These calculated values have been blurred a little, so none is exact

approximate DFT-HSE06 predicts that carbon replacing oxygen neighboring tungsten replacing hafnium in m-HfO2 (remark: C_O–W_Hf can rearrange into a lower defect) has a binding energy (neutral defects, positive = bound) of 3.95 eV.
approximate DFT-HSE06 predicts that aluminum replacing silicon neighboring interstitial copper in quartz (SiO2) [P3_221, trigonal] has a binding energy (Al(Si)⁻¹ + Cu(i)⁺¹ ⇌ (Al(Si)–Cu(i))⁰, positive = bound) of 1.41 eV.
approximate DFT-HSE06 predicts that lanthanum replacing zirconium neighboring nitrogen replacing oxygen in zircon (ZrSiO4) has a binding energy (La(Zr)⁻¹ + N(O)⁻¹ ⇌ (La(Zr)–N(O))⁻², positive = bound) of -0.6 eV.
approximate DFT-HSE06 gives vanadium (V, which isn't a vacancy) on Si's site next to a vacancy of Si in 4H-SiC [P63mc] (remark: vanadium_Si–v_Si(0) can rearrange into a lower defect; vanadium_Si–v_Si can rearrange into a lower defect; v_Si can rearrange into a lower defect) a binding energy (vanadium(Si)⁰ + V(Si)⁰ ⇌ (vanadium(Si)–V(Si))⁰, positive = bound) of 1.14 eV.
approximate DFT-HSE06 predicts that substitutional nitrogen neighboring a lattice vacancy in cubic diamond (C) has a (0/-1) charge transition level above the VBM of 2.93 eV.
approximate DFT-HSE06 predicts that a sulfur vacancy neighboring a tungsten vacancy in 2H-WS2 (remark: a lower state of v_S–v_W(-1) may be missing) has a binding energy (Fermi level in the middle of the gap, positive = bound) of 2.19 eV.
approximate DFT-HSE06 gives C on O's site next to interstitial Cu in α-Al2O3 [R-3c] (remark: a level of C_O–Cu_i may be missing) a (0/-1) charge transition level above the VBM of 4.66 eV.
approximate DFT-HSE06 predicts that boron replacing magnesium neighboring sodium replacing magnesium in rock-salt MgO has a binding energy (Fermi level in the middle of the gap, positive = bound) of 1.26 eV.
approximate DFT-HSE06 gives Hf on Al's site next to Zn on Al's site in wurtzite AlN [P63mc] a binding energy (neutral defects, positive = bound) of 5.29 eV.
approximate DFT-r2SCAN predicts that aluminum hopping between interstitial positions in tetragonal SnO (charge state +1) (remark: r2SCAN's barrier changed by +0.39 eV from the smaller supercell to the larger, so it may not be converged in the cell's size) has an Em in the (0 0 1) plane of 1.76 eV.
approximate DFT-HSE06 gives silicon hopping between interstitial positions in bulk 2H-WSe2 (charge state 0) an Em in the (0 0 1) plane of 1.51 eV.
approximate DFT-HSE06 gives carbon replacing gallium neighboring a gallium vacancy in hexagonal GaN a (+2/+1) charge transition level above the VBM of 0.76 eV.